Estimates for ideal, clean interfaces

cubic LaSn3(111)/orthorhombic ZrPtGe(001) by ML-estimated r2SCAN+rVV10 => work of separation 2.36 J/m^2
Fd-3m LiGa(110) on Pm-3m CsPbBr3(100) by ML-estimated r2SCAN+rVV10 (remark: this method failed a lab check: work of separation) => work of separation 0.78 J/m^2
Fd-3m PrPt2(100) on P63/mmc Ti(10-11) by ML-estimated r2SCAN+rVV10 => work of separation 4.09 J/m^2
hexagonal WC(11-20)/CsCl-type NdHg(100) by ML-estimated r2SCAN+rVV10 => work of separation 3.38 J/m^2
I4/mcm Fe2B(101) on P6/mmm NbAu2(11-20) by ML-estimated r2SCAN+rVV10 => work of separation 3.8 J/m^2
La(001)/Ti-terminated Ti5Si3(0001) interface by ML-estimated r2SCAN+rVV10 (remark: this method has passed no lab check, and failed one on pairs that react) => work of separation 2.49 J/m^2
Be(0001) on V2O5(001) (shcherbinaite structure) by ML-estimated r2SCAN+rVV10 (remark: this method failed a lab check: a work of adhesion's change between two substrates) => work of separation 2.01 J/m^2
Cu3Au(111)/LiYF4(101) interface by ML-estimated r2SCAN+rVV10 (remark: this method failed a lab check: a work of adhesion's change between two substrates) => work of separation 0.45 J/m^2